Surrogate-model predictions

Calculations on orthorhombic lanthanum gallate (001) with a rhombohedral molybdenum disulfide (0001) overlayer with ML-predicted r2SCAN+rVV10 yield an ideal work of separation of 0.41 J m-2. With ML-predicted r2SCAN+rVV10, we obtain for tetragonal Y2BiO2 (101) with a rock-salt holmium monosulfide (100) overlayer an ideal work of separation of 1.12 J m-2. With ML-predicted r2SCAN+rVV10, we obtain for Cmcm NiB(010) on P42/mnm MgH2(100) (remark: this method failed a lab check: work of separation) an ideal work of separation of 1.77 J m-2. With ML-predicted r2SCAN+rVV10, we obtain for fcc cobalt (111) with a cubic TbHg (100) overlayer an ideal work of separation of 3.48 J m-2. Calculations on A15 Nb3Au (100) with a fcc thorium (110) overlayer with ML-predicted r2SCAN+rVV10 yield an ideal work of separation of 3.39 J m-2. With ML-predicted r2SCAN+rVV10, we obtain for cadmium (0001)/potassium chloride (110) (remark: this method failed a lab check: a work of adhesion's change between two substrates) an ideal work of separation of 0.37 J m-2. Calculations on hexagonal CaAgP (0001) with a trigonal neodymium oxyselenide (0001) overlayer with ML-predicted r2SCAN+rVV10 yield an ideal work of separation of 0.89 J m-2. With ML-predicted r2SCAN+rVV10, we obtain for orthorhombic germanium monosulfide (100) with a cubic MgPd (110) overlayer (remark: this method failed a lab check: work of separation) an ideal work of separation of 1.26 J m-2. With ML-predicted r2SCAN+rVV10, we obtain for P63/mmc Os(10-11) on P42/mnm IrO2(100) an ideal work of separation of 3.78 J m-2. Calculations on orthorhombic Ru4Si3 (001) with an AlB2-type ThNi2 (0001) overlayer with ML-predicted r2SCAN+rVV10 yield an ideal work of separation of 4.13 J m-2. Calculations on rhombohedral Ca2PI (0001) with a tetragonal Rb2HgO2 (101) overlayer with ML-predicted r2SCAN+rVV10 yield an ideal work of separation of 0.17 J m-2. Calculations on iron (110)/Nb-terminated niobium diboride (0001) with ML-predicted r2SCAN+rVV10 (remark: this method has passed no lab check, and failed one on pairs that react) yield an ideal work of separation of 5.16 J m-2.